Estimates, from a fitted model

For each compound: ML-estimated fundamental band gap [electronvolts]; ML-estimated atomic volume [Å³]; ML-estimated Debye temperature θ_D [K]
CoF2.4N0.6 3.8, 12.8, 308
trigonal SnSr₂O₃F₂ (P31m) 4.3, 14.8, 367
GdHS₂O₈ 7.0, 11.9, 373
Cs₄Pd₃NiI₁₂ 0.9, 39, 106
Ag₃SBr₀.₂I₀.₈ 1.0, 23, 137
Cs₃K(MoO₄)₂ 4.7, 21, 201
K₃Bi₂F₉ 4.8, 16.3, 259
K2Cu(SeO3)2 2.8, 16.2, 269